Surrogate-model predictions

With surrogate HSE06, we obtain for one W atom in place of a host Hf atom next to Be substituting for Hf in monoclinic HfO2 (remark: shallow levels aren't counted) a 0/-1 level relative to the VBM of 3.41 eV. Calculations on Ta on C's site next to interstitial Fe in 4H-SiC (space group P63mc) with ML-estimated HSE06 yield a reaction energy gain for Ta_C(+1) + Fe_i(+2) → Ta_C–Fe_i(+3) of -0.21 eV. Calculations on I on O's site next to Mg on Si's site in α-quartz SiO2 (space group P3221) with ML-estimated HSE06 yield a binding energy of the complex formed via I_O(+2) + Mg_Si(+1) → I_O–Mg_Si(+3) of 5.32 eV. Calculations on a single Cu atom replacing Ti next to the Mo-on-Ti substitution in tetragonal SrTiO3 (space group I4/mcm) with surrogate HSE06 (remark: shallow levels aren't counted) yield a ε(+3/+2) referenced to the valence band edge of 0.31 eV.